Estimates for ideal, clean interfaces

When PtGe2(101) on top of Sr3Ti2O7(001) is calculated with surrogate r2SCAN+rVV10 (remark: this method failed a lab check: work of separation), the work of separation W_sep is 1.08 J m⁻².
We ran surrogate r2SCAN+rVV10 on La3TaO7(001) on top of GaP(110) and found that its work of separation W_sep is 1.31 J m⁻².
When cubic TaN(100) on top of MnSb(10-10) is calculated with surrogate r2SCAN+rVV10, the work of separation W_sep is 1.18 J m⁻².
We ran surrogate r2SCAN+rVV10 on K(110) on top of Cu2SnTe3(101) and found that its work of separation W_sep is 0.88 J m⁻².
When Zr(0001) on top of BaO(100) is calculated with surrogate r2SCAN+rVV10 (remark: this method failed a lab check: work of separation), the work of separation W_sep is 1.47 J m⁻².
When Fm-3m NaBr(100) on R-3m CuFeO2(01-12) is calculated with surrogate r2SCAN+rVV10, the work of separation W_sep is 0.4 J m⁻².
We ran surrogate r2SCAN+rVV10 on Ga(010) on GaN(10−10) (wurtzite type) (remark: this method failed its lab check) and found that its work of separation W_sep is 1.97 J m⁻².
We ran surrogate r2SCAN+rVV10 on Ta2Si(101) on top of AuZn(100) and found that its work of separation W_sep is 3.45 J m⁻².